Values estimated by a neural network for real and hypothetical materials:

## Sr2MgPd4As3 in Pmc21
ML-r2SCAN meta-GGA results
DOS at EF: 0.418 per eV per atom

## monoclinic Y4Bi2AsS in C2
ML-r²SCAN+rVV10 results
mean atomic volume: 26.8 A^3/atom